Estimated by a model fitted to DFT

ThGe(100) on cubic CsPbBr3(110); ML-estimated r2SCAN+rVV10 (remark: this method failed a lab check: work of separation); interfacial work of separation 0.57 J/m²
Nb3Au(100) on TcP3(100); ML-estimated r2SCAN+rVV10 (remark: this method failed a lab check: work of separation); interfacial work of separation 3.65 J/m²
ZnAl2O4(110) on NbFeSb(110); ML-estimated r2SCAN+rVV10; interfacial work of separation 2.06 J/m²
Co2MnSi(111) on Ru(10-10); ML-estimated r2SCAN+rVV10; interfacial work of separation 4.84 J/m²
CuZn(110)–Pd-terminated PdCoO2(0001) interface; ML-estimated r2SCAN+rVV10 (remark: this method has passed no lab check, and failed one on pairs that react); interfacial work of separation 4.26 J/m²
Zr(10-11) on InSbS3(001); ML-estimated r2SCAN+rVV10 (remark: this method failed a lab check: work of separation); interfacial work of separation 3.5 J/m²
PbS(110) on hexagonal BN(0001); ML-estimated r2SCAN+rVV10; interfacial work of separation 0.37 J/m²
Hf(10-11) on Sn(110); ML-estimated r2SCAN+rVV10; interfacial work of separation 2.78 J/m²
P-31m Ta2N(11-2-1) on P63/mmc Tc(10-10); ML-estimated r2SCAN+rVV10; interfacial work of separation 5.04 J/m²
Cu6Sn5(100) on La2Pd2O5(111); ML-estimated r2SCAN+rVV10 (remark: this method failed a lab check: work of separation); interfacial work of separation 1.67 J/m²
PtCoO2(0001) on RbF(100); ML-estimated r2SCAN+rVV10 (remark: this method failed a lab check: work of separation); interfacial work of separation 0.83 J/m²
C2/m TaTe2(20-1) on Pnma LaBO3(011); ML-estimated r2SCAN+rVV10 (remark: this method failed a lab check: work of separation); interfacial work of separation 0.44 J/m²